Estimates, from a fitted model

# ML-estimated energy gap [eV]; ML-estimated ΔH_f [eV/atom]; ML-estimated thermal conductivity [W m⁻¹ K⁻¹]
Li2Mg5Ge3O12 = 6.01, -2.6, 4.29
ZnEr2S4 [Pnma] = 2.96, -2.0, 2.80
ZnGaAlS2O2 = 4.11, -1.9, 3.83
Nd2RbAg3Se5 = 1.72, -1.3, 0.62
K2PdBr6 = 1.60, -1.1, 0.78
Cu0.53Fe0.54In0.082Cr1.968Se4 = 0.57, -0.64, 1.90
Hg4CaGaInTe8 = 0.84, -0.45, 0.459
La0.09Ga0.91Sb = 0.54, -0.30, 4.84
Ca2As2O7 = 5.12, -2.4, 3.92
Zn0.17Fe0.83Te [P63mc, no. 186] = 0.76, -0.23, 2.01
Sr2Ni0.72Zn0.28TeO6 = 3.84, -2.3, 2.41
K6ZnPt2Br16 = 1.71, -1.2, 0.501
Ba0.7Sr1.3ZnWO6 = 3.60, -2.7, 2.22
Sb6P4PtO18 = 2.88, -1.9, 1.99
ordered CdGe0.5Si0.5As2 = 1.07, -0.15, 3.44
Ag0.0133Tl0.6517Ga0.635Si0.36S2 = 2.98, -0.8, 0.67
Sr2Li4Ge2N2O11 = 4.05, -2.0, 1.63
Ag6PBrO5 = 2.08, -0.9, 0.69
SrMgGeSe4 = 2.41, -1.2, 1.04
C3H3.6Co0.4N3 = 3.53, 0.10, 2.40
K0.06Na0.94InI4O12 = 4.24, -0.71, 1.10
SrGe7P10 = 1.13, -0.22, 2.76
Cs2MoO3S [C2/m, no. 12] = 3.31, -2.0, 0.97
ordered Ge0.5Sn0.5P2Zn = 1.83, -0.29, 10.5
Ba2ReMoO6 [Fm-3m, no. 225] = 0.16, -2.5, 12.2
K2Hg3Si0.4Ge1.6S8 [C2] = 2.71, -0.67, 0.53
Sr0.97Ca0.03Zn2P2 = 1.64, -0.8, 4.89
Cs2SiS4 = 3.33, -1.2, 0.74
Ba8MnSi6O21 = 3.75, -3.3, 1.91
K7AgCr4S16 = 1.41, -0.9, 1.08
Ca3In(BO3)3 = 5.13, -2.9, 2.87
NaMgVS4 = 1.69, -1.2, 1.50